A fitted model's guesses for possibly hypothetical materials

Calculations on an InGaAs (75% In)/Zn0.8125Cd0.1875S0.1875Se0.8125 heterostructure, strained to InP (001) with ML-HSE06+SOC (remark: this method failed a lab check) yield a hole barrier from the first layer into the second of 0.86 eV.
With ML-HSE06+SOC, we obtain for an InAlP (75% In)/InAs heterostructure, strained to Ge (110) (remark: this method failed a lab check) a hole barrier from the first layer into the second of -0.87 eV.
With ML-HSE06+SOC, we obtain for an In0.4375Ga0.5625As0.1875P0.8125/SiGe (25% Ge) heterostructure, strained to GaAs (001) (remark: this method failed a lab check) a hole barrier from the first layer into the second of -0.34 eV.
Calculations on an In0.1875Ga0.8125As0.4375P0.5625/Al0.5Ga0.5As0.375Sb0.625 heterostructure, strained to GaSb (001) with ML-HSE06+SOC (remark: this method failed a lab check) yield a hole barrier from the first layer into the second of -0.08 eV.
With ML-HSE06+SOC, we obtain for an InAlP (25% In)/InAsP (81.25% P) heterostructure, strained to GaSb (001) (remark: this method failed a lab check) a hole barrier from the first layer into the second of -0.10 eV.
Calculations on an Al0.8125Ga0.1875As0.9375Sb0.0625/In0.3125Ga0.6875As0.3125P0.6875 heterostructure, strained to GaAs (001) with ML-HSE06+SOC (remark: this method failed a lab check) yield a hole barrier from the first layer into the second of -0.03 eV.
With ML-HSE06+SOC, we obtain for a GaSb/In0.25Al0.75As0.1875Sb0.8125 heterostructure, strained to GaSb (001) (remark: this method failed a lab check) a hole barrier from the first layer into the second of 0.39 eV.
With ML-HSE06+SOC, we obtain for an AlAsSb (56.25% Sb)/In0.25Al0.75As0.8125Sb0.1875 heterostructure, strained to GaSb (001) (remark: this method failed a lab check) a hole barrier from the first layer into the second of 0.05 eV.
Calculations on a GaAs/AlGaP (62.5% Al) heterostructure, strained to GaAs (001) with ML-HSE06+SOC (remark: this method failed a lab check) yield a hole barrier from the first layer into the second of 0.68 eV.
With ML-HSE06+SOC, we obtain for an InAs/In0.75Al0.25As0.75Sb0.25 heterostructure, strained to InAs (001) (remark: this method failed a lab check) a hole barrier from the first layer into the second of -0.13 eV.
With ML-HSE06+SOC, we obtain for a ZnO/AlGaN (37.5% Al) heterostructure, strained to Al0.4375Ga0.5625N (0001) (remark: this method failed a lab check) a hole barrier from the first layer into the second of 0.40 eV.
With ML-HSE06+SOC, we obtain for a GaAs/SiGe (87.5% Ge) heterostructure, strained to InP (001) (remark: this method failed a lab check) a hole barrier from the first layer into the second of -0.43 eV.
With ML-HSE06+SOC, we obtain for Al0.8125Ga0.1875As/GaAs0.1875P0.375Sb0.4375 on Ge(110) (remark: this method failed a lab check) a hole barrier from the first layer into the second of -0.91 eV.
With ML-HSE06+SOC, we obtain for an AlAsP (6.25% P)/In0.375Al0.0625Ga0.5625P heterostructure, strained to Ge (001) (remark: this method failed a lab check) a hole barrier from the first layer into the second of -0.12 eV.
Calculations on MgS0.1875Se0.8125/Al0.625Ga0.375As0.5Sb0.5 on GaAs(110) with ML-HSE06+SOC (remark: this method failed a lab check) yield a hole barrier from the first layer into the second of -2.34 eV.
Calculations on In0.6875Ga0.3125As/GaAs0.375P0.625 on InP(110) with ML-HSE06+SOC (remark: this method failed a lab check) yield a hole barrier from the first layer into the second of 0.09 eV.
With ML-HSE06+SOC, we obtain for an In0.25Al0.75As0.75Sb0.25/In0.5Al0.25Ga0.25As heterostructure, strained to In0.625Al0.375As (001) (remark: this method failed a lab check) a hole barrier from the first layer into the second of 0.03 eV.
With ML-HSE06+SOC, we obtain for In0.25Ga0.75P/Zn0.5Mg0.5S0.875Se0.125 on GaAs(001) (remark: this method failed a lab check) a hole barrier from the first layer into the second of 1.41 eV.
Calculations on In0.25Ga0.75As0.3125Sb0.6875/Al0.3125Ga0.6875Sb on InAs(001) with ML-HSE06+SOC (remark: this method failed a lab check) yield a hole barrier from the first layer into the second of 0.02 eV.
Calculations on Sn/Si0.75Ge0.25 on Si0.5Ge0.5(001) with ML-HSE06+SOC (remark: this method failed a lab check) yield a hole barrier from the first layer into the second of 0.78 eV.
Calculations on an InGaAs (43.75% In)/In0.5Al0.0625Ga0.4375Sb heterostructure, strained to In0.55Ga0.45As (001) with ML-HSE06+SOC (remark: this method failed a lab check) yield a hole barrier from the first layer into the second of -0.96 eV.
With ML-HSE06+SOC, we obtain for In0.875Ga0.125P/Al0.0625Ga0.9375As0.5Sb0.5 on GaAs(110) (remark: this method failed a lab check) a hole barrier from the first layer into the second of -0.90 eV.
Calculations on an In0.375Al0.25Ga0.375Sb/Al0.25Ga0.75As0.125Sb0.875 heterostructure, strained to Zn0.5Cd0.5Se (001) with ML-HSE06+SOC (remark: this method failed a lab check) yield a hole barrier from the first layer into the second of 0.24 eV.
With ML-HSE06+SOC, we obtain for a SiGe (84.375% Ge)/SiGe (65.625% Ge) heterostructure, strained to Si0.375Ge0.625 (110) (remark: this method failed a lab check) a hole barrier from the first layer into the second of 0.19 eV.